Crystal, Space group, Functional, Intensity reflection coefficient at 450 nm [%]
SiMo₁₆Rh, "P3m1, trigonal", ML-r²SCAN, 60